Surrogate-model predictions

When I41md NbP(101) on I4/mcm Cr5B3(112) is calculated with ML-r²SCAN+rVV10, the work of separation is 4.26 J/m².
When β-ThCl4(001) on orthorhombic PbBi2S4(001) is calculated with ML-r²SCAN+rVV10, the work of separation is 0.39 J/m².
When P-31c Ti6O(0001) on Im-3m V(110) is calculated with ML-r²SCAN+rVV10, the work of separation is 4.98 J/m².
When P63mc BeO(11-20) on I-42d AgGaS2(101) is calculated with ML-r²SCAN+rVV10, the work of separation is 0.37 J/m².
When the interface between Pb(111) and rhenium diboride-structured ReB2(11−20) is calculated with ML-r²SCAN+rVV10 (remark: this method has passed no lab check, and failed one on pairs that react), the work of separation is 2.14 J/m².
When hexagonal WC(11-20) on cubic GaAs(110) is calculated with ML-r²SCAN+rVV10 (remark: this method failed a lab check: work of separation), the work of separation is 2.05 J/m².
We ran ML-r²SCAN+rVV10 on tetragonal NbTe4(111) on hexagonal PbI2(0001) (remark: this method failed a lab check: work of separation) and found that its work of separation is 0.21 J/m².
We ran ML-r²SCAN+rVV10 on hexagonal YGa2(10-11) on cubic ErSb(100) and found that its work of separation is 1.31 J/m².
When cubic LaS(100) on CrB-type TaB(111) is calculated with ML-r²SCAN+rVV10, the work of separation is 1.81 J/m².
When I-4 Ti3Ge(110) on P63/mmc Na3As(0001) is calculated with ML-r²SCAN+rVV10 (remark: this method failed a lab check: work of separation), the work of separation is 0.91 J/m².
We ran ML-r²SCAN+rVV10 on tetragonal Mo5Ge3(100) on trirutile-type MgTa2O6(101) (remark: this method failed a lab check: work of separation) and found that its work of separation is 1.88 J/m².
We ran ML-r²SCAN+rVV10 on Fm-3m Yb(100) on P-6m2 ZrTe(10-10) and found that its work of separation is 1.63 J/m².